Q: What does ML-r²SCAN give for a (011)-oriented ordered Si0.25Sn0.5Ge0.25O2 surface (Pnma, No. 62)?
A: The VBM depth below vacuum is 8.00 eV.